Estimated by a model fitted to DFT

formula  theory  remark  W_sep [J/m^2]
cubic NiAl(110)/monoclinic CuAl(10-1)  estimated r²SCAN+rVV10  -  2.8
orthorhombic Ca2SnO4(010)/foordite SnNb2O6(100)  estimated r²SCAN+rVV10  -  1.28
monoclinic LaTaO4(100)/tetragonal SnO2(100)  estimated r²SCAN+rVV10  -  0.92
Pnnm Zr2Se(010) on Im-3m Na(110)  estimated r²SCAN+rVV10  -  1.01
cubic V3Sb(110)/cubic HfO2(110)  estimated r²SCAN+rVV10  this method failed a lab check: work of separation  3.03
rhombohedral KLaTe2(0001)/cubic GeTe(111)  estimated r²SCAN+rVV10  -  0.35
bcc Cr(100)/tetragonal SrS2(112)  estimated r²SCAN+rVV10  this method failed a lab check: work of separation  2.61
tetragonal WSi2(001)/ε-Ni3N(0001)  estimated r²SCAN+rVV10  -  5.01